Estimates from a network trained on simulations for possibly hypothetical materials (not calculations).

[ML-r²SCAN] cubic Ni₆SnO₈ (space group #225): hole eff. mass = 2.36 m_e